Surrogate-model predictions

With surrogate HSE06, we obtain for the Cr_i-Cu_i pair in 3C-SiC [F-43m] (remark: shallow levels aren't counted) a (+3/+2) level measured from the valence band maximum of 0.48 eV.
With surrogate HSE06, we obtain for the Li interstitial in the first coordination shell of Se occupying one As site in ZB GaAs (remark: shallow levels aren't counted) a transition level above valence band (+2/0) of 1.2 eV.
With ML-predicted HSE06, we obtain for the Cr_i defect as a nearest neighbour of S occupying one O site in monoclinic HfO2 (remark: shallow levels aren't counted) a ε(+2/+1) referenced to the valence band edge of 2.88 eV.
Calculations on substitutional In on the Ti sublattice next to Zr replacing a Ti atom in anatase TiO2 [I41/amd] with ML-HSE06 (remark: shallow levels aren't counted) yield a location of ε(0/-1) above the valence band edge of 0.81 eV.
With ML-estimated HSE06, we obtain for F on O's site next to Mg on La's site in hexagonal La2O3 (remark: shallow levels aren't counted) a E(+1/0) − E_VBM of 0.64 eV.
With ML-predicted HSE06, we obtain for a nearest-neighbor pair of a nitrogen atom at an interstitial site and sodium at a gallium site in β-Ga2O3 [C2/m] (remark: shallow levels aren't counted) a transition level above valence band (-1/-2) of 3.46 eV.
With estimated HSE06, we obtain for Be on Al's site next to Si on Al's site in theta-Al2O3 (remark: shallow levels aren't counted) a transition level above valence band (0/-2) of 6.54 eV.
With estimated HSE06, we obtain for the nearest-neighbour configuration of Cd on the Si sublattice and a single Sc atom replacing Si in alpha-quartz SiO2 [P3221] (remark: shallow levels aren't counted) a location of ε(-2/-3) above the valence band edge of 4.39 eV.
With ML-estimated HSE06, we obtain for a complex of substitutional Hf on the Ga sublattice and an extra, interstitial H atom in wurtzite GaN (remark: shallow levels aren't counted) a transition level above valence band (+2/0) of 2.1 eV.
Calculations on a nearest-neighbor pair of F substituting for O and substitutional C on the Ce sublattice in ceria (CeO2) [Fm-3m] with ML-predicted HSE06 (remark: shallow levels aren't counted) yield a +3/+2 level, VBM-referenced of 0.61 eV.
With surrogate HSE06, we obtain for the C_Si substitutional defect next to Ag occupying one Si site in diamond cubic Si [Fd-3m] (remark: shallow levels aren't counted) a 0/-1 ionization level above the VBM of 0.65 eV.
Calculations on Cl in place of one S atom paired with a Cu_i interstitial in bulk 2H-MoS2 with ML-HSE06 (remark: shallow levels aren't counted) yield a transition level above valence band (+1/0) of 0.79 eV.